# Learned estimates of DFT results for materials that may not exist (not simulated directly)

Within ML-r2SCAN+rVV10, amorphous Si55Cu45 oxide (remark: a learned potential made the glass) is found to have a mean bond length of 1.799 Å. amorphous Si₂₁.₉Mg₁₀.₅Sr₆.₆O₆₀.₉ was studied in ML-r2SCAN+rVV10 (remark: a learned potential made the glass), where its mean bond length equals 1.976 Å. amorphous NbFe (atomic ratio Nb:Fe = 89:11, ρ = 2.433 g/cm³) was studied in ML-r2SCAN+rVV10 (remark: a learned potential made the glass), where its mean bond length equals 2.561 Å. amorphous ZrSi (atomic ratio Zr:Si = 52:48, ρ = 2.216 g/cm³) was studied in ML-r2SCAN+rVV10 (remark: a learned potential made the glass), where its mean bond length equals 2.576 Å. Within ML-r2SCAN+rVV10, amorphous B₂₁.₃Si₁₀.₆Sr₇.₅O₆₀.₆ (remark: a learned potential made the glass) is found to have a mean bond length of 1.848 Å. Within ML-r2SCAN meta-GGA, amorphous Fe71Ni9B10Ca10 (remark: a learned potential made the glass) is found to have a mean bond length of 2.636 Å. Within ML-r2SCAN+rVV10, amorphous Hf₂₄.₈Ca₁₂.₈O₆₂.₄ (remark: a learned potential made the glass) is found to have a mean bond length of 2.198 Å. Within ML-r2SCAN+rVV10, amorphous Fe59Si41 oxynitride with 19% N (remark: a learned potential made the glass) is found to have a mean bond length of 1.899 Å. Within ML-r2SCAN meta-GGA, amorphous Zr55B35W10 (remark: a learned potential made the glass) is found to have a mean bond length of 2.835 Å. amorphous FeZrYCo (atomic ratio Fe:Zr:Y:Co = 68:19:8:5) was studied in ML-r2SCAN meta-GGA (remark: a learned potential made the glass), where its mean bond length equals 2.779 Å. amorphous Si83C10H7 at 2.175 g/cm³ was studied in ML-r2SCAN+rVV10 (remark: a learned potential made the glass), where its mean bond length equals 2.291 Å. amorphous AlTe (atomic ratio Al:Te = 34:66) was studied in ML-r2SCAN+rVV10 (remark: a learned potential made the glass), where its mean bond length equals 2.593 Å. Within ML-r2SCAN+rVV10, amorphous Si70Al14Y9P7 oxide (remark: a learned potential made the glass) is found to have a mean bond length of 1.718 Å. Within ML-r2SCAN+rVV10, amorphous Sc₂₈.₆Hf₉.₅O₆₁.₉ (remark: a learned potential made the glass) is found to have a mean bond length of 2.104 Å. amorphous SnSbTe (atomic ratio Sn:Sb:Te = 16:15:69) was studied in ML-r2SCAN+rVV10 (remark: a learned potential made the glass), where its mean bond length equals 2.933 Å. amorphous Ti₂₃.₉Ga₁₁.₃O₆₄.₈ was studied in ML-r2SCAN+rVV10 (remark: a learned potential made the glass), where its mean bond length equals 1.928 Å. Within ML-r2SCAN+rVV10, amorphous SbTeS (atomic ratio Sb:Te:S = 15:41:44) (remark: a learned potential made the glass) is found to have a mean bond length of 2.564 Å. amorphous ZrTi (atomic ratio Zr:Ti = 65:35) was studied in ML-r2SCAN meta-GGA (remark: a learned potential made the glass), where its mean bond length equals 3.095 Å. amorphous BaTe (atomic ratio Ba:Te = 19:81) was studied in ML-r2SCAN+rVV10 (remark: a learned potential made the glass), where its mean bond length equals 2.913 Å. amorphous AsSbSeS (atomic ratio As:Sb:Se:S = 26:14:32:28) was studied in ML-r2SCAN+rVV10 (remark: a learned potential made the glass), where its mean bond length equals 2.437 Å. amorphous Hf62Si25Sr13 oxynitride with 32% N was studied in ML-r2SCAN+rVV10 (remark: a learned potential made the glass), where its mean bond length equals 2.130 Å. amorphous Zr36Ti26Si22Fe16 oxide was studied in ML-r2SCAN+rVV10 (remark: a learned potential made the glass), where its mean bond length equals 1.985 Å. Within ML-r2SCAN meta-GGA, amorphous PN (atomic ratio P:N = 74:26) (remark: a learned potential made the glass) is found to have a mean bond length of 2.074 Å. amorphous Hf₂₂Bi₁₄.₇La₄.₁O₃₃.₈N₂₅.₅ was studied in ML-r2SCAN+rVV10 (remark: a learned potential made the glass), where its mean bond length equals 2.255 Å.